Surrogate-model predictions

Crystal  Functional  Separation work [J m⁻²]
Sn(101) (I41/amd) covered by Nb5Te4(110) (I4/m)  estimated r2SCAN+rVV10  0.69
Y2C(10-14) (R-3m) covered by ErMg(110) (Pm-3m)  estimated r2SCAN+rVV10  1.76
ZrIr3(111) (Pm-3m) covered by Zr(10-11) (P63/mmc)  estimated r2SCAN+rVV10  4.92
AuSn(10-11) (P63/mmc) covered by NiB(010) (Cmcm)  estimated r2SCAN+rVV10  1.96